Estimated by a model fitted to DFT

formula & space group & system & method & migration barrier [eV] \\
\hline
ZrN & Fm-3m & Te migration by the vacancy mechanism, rock-salt, on Zr's site, paired with a vacancy of Zr & ML-estimated r²SCAN & 3.82 \\
ZnS & F-43m & Pd migration by the interstitial mechanism, zinc-blende, charge +2 & surrogate HSE06 & 0.79 \\
TiO2 & I41/amd & diffusion of interstitial ruthenium, anatase, triply positive & ML-predicted r²SCAN & 1.4 \\
HfO2 & Pca21 & diffusion of interstitial ruthenium, polar orthorhombic, doubly positive & ML-estimated HSE06 & 3.26 \\
La2O3 & P-3m1 & diffusion of interstitial tin, hexagonal, doubly positive & ML-estimated r²SCAN & 1.18 \\
TiC & Fm-3m & Cu migration by the vacancy mechanism, rock-salt, on C's site, paired with a vacancy of C & ML-estimated r²SCAN & 4.56 \\
CoSi2 & Fm-3m & diffusion of cobalt-site yttrium via cobalt vacancies, fluorite-type & ML-predicted r²SCAN & 2.67 \\
GeO2 & P3121 & I migration by the vacancy mechanism, α-quartz, on O's site, paired with a vacancy of O, charge +3 & surrogate r²SCAN & 2.91 \\
TiN & - & diffusion of nitrogen-site lanthanum via nitrogen vacancies & surrogate r²SCAN & 3.87 \\
Al2O3 & C2/m & diffusion of aluminum-site iron via aluminum vacancies, θ-phase, singly negative & ML-r²SCAN & 2.97 \\
Sc2O3 & Ia-3 & diffusion of interstitial tungsten, bixbyite, doubly positive & estimated r²SCAN & 2.33 \\
SiC & F-43m & Bi migration by the vacancy mechanism, 3C, on Si's site, paired with a vacancy of Si, charge +1 & ML-HSE06 & 7.06 \\